Estimates for ideal, clean interfaces

compound & method & remark & work of separation W$_{sep}$ [J/m2] \\
\hline
P6/mmm CoSn(20-21) on P4/mmm CoPt(001) & ML-estimated r2SCAN+rVV10 & - & 3.44 \\
P63/mmc Re(0001) on I41md TaAs(001) & ML-estimated r2SCAN+rVV10 & - & 5.3 \\
Fd$\bar{3}$m LaRu$_{2}$(110)/R3c BiFeO$_{3}$(11$\bar{2}$0) interface & ML-estimated r2SCAN+rVV10 & this method failed a lab check: work of separation & 3.16 \\
Pm$\bar{3}$m SrMg(100)/I4/mmm Mn$_{3}$Ga(001) interface & ML-estimated r2SCAN+rVV10 & - & 2.09 \\
I4/m Zr$_{5}$Te$_{4}$(110)/Fm$\bar{3}$m Rh(110) interface & ML-estimated r2SCAN+rVV10 & - & 2.79 \\
P6$_{3}$/mmc Ti$_{2}$InN(0001)/Fm$\bar{3}$m Li$_{3}$Sb(111) interface & ML-estimated r2SCAN+rVV10 & this method failed a lab check: work of separation & 1.59 \\
I4/m Nb$_{5}$Te$_{4}$(110)/Pm$\bar{3}$m TbZn(100) interface & ML-estimated r2SCAN+rVV10 & - & 1.91 \\
P2$_{1}$/c Pd$_{7}$Se$_{2}$(001)/Imm2 Cu$_{2}$GeTe$_{3}$(010) interface & ML-estimated r2SCAN+rVV10 & - & 1.23 \\
Ni(001) on YTaO4(−111) (M′-fergusonite structure) & ML-estimated r2SCAN+rVV10 & this method failed a lab check: a work of adhesion's change between two substrates & 1.47 \\
P6$_{3}$/mmc Pt$_{2}$B(0001)/I4/mmm TiGa$_{3}$(101) interface & ML-estimated r2SCAN+rVV10 & - & 3.56 \\
Fm$\bar{3}$m Pt(110)/I4$_{1}$/amd YSi$_{2}$(001) interface & ML-estimated r2SCAN+rVV10 & - & 4.97 \\
Fm$\bar{3}$m Au(111)/R$\bar{3}$m RbLaSe$_{2}$(10$\bar{1}$4) interface & ML-estimated r2SCAN+rVV10 & this method failed a lab check: work of separation & 0.8 \\
Fd$\bar{3}$m LaNi$_{2}$(110)/P4/mmm TaRu(101) interface & ML-estimated r2SCAN+rVV10 & - & 3.67 \\
P$\bar{3}$m1 SrMg$_{2}$Sb$_{2}$(0001)/Fm$\bar{3}$m Li$_{2}$O(111) interface & ML-estimated r2SCAN+rVV10 & - & 0.6 \\
P6$_{3}$/mmc Ti$_{2}$AlN(0001)/P6$_{3}$/mmc InSe(0001) interface & ML-estimated r2SCAN+rVV10 & this method failed a lab check: work of separation & 2.34 \\
Fm-3m DyH2(110) on Im-3m V(110) & ML-estimated r2SCAN+rVV10 & - & 2.45 \\
Fm$\bar{3}$m Ag(110)/I4$_{1}$/amd GdVO$_{4}$(110) interface & ML-estimated r2SCAN+rVV10 & this method failed a lab check: work of separation & 0.7 \\
V(110) on OsB2(210) (ruthenium diboride structure) & ML-estimated r2SCAN+rVV10 & this method has passed no lab check, and failed one on pairs that react & 5.22 \\
Fm-3m K2PdCl6(111) on Fm-3m SrF2(111) & ML-estimated r2SCAN+rVV10 & - & 0.42 \\
I4$_{1}$/amd Mo$_{2}$N(100)/I4/mmm WSi$_{2}$(101) interface & ML-estimated r2SCAN+rVV10 & - & 3.19 \\
P$\bar{3}$m1 SrZn$_{2}$As$_{2}$(0001)/I4$_{1}$/a BaMoO$_{4}$(101) interface & ML-estimated r2SCAN+rVV10 & - & 0.6 \\
F$\bar{4}$3m GaSb(100)/I$\bar{4}$3m Li$_{3}$NbO$_{4}$(100) interface & ML-estimated r2SCAN+rVV10 & - & 0.64 \\
Pm-3n Cr3Si(111) on P21/m MoTe2(001) & ML-estimated r2SCAN+rVV10 & - & 1.84 \\
R$\bar{3}$m PtCoO$_{2}$(01$\bar{1}$2)/P$\bar{3}$m1 Ta$_{2}$C(01$\bar{1}$1) interface & ML-estimated r2SCAN+rVV10 & - & 3.32 \\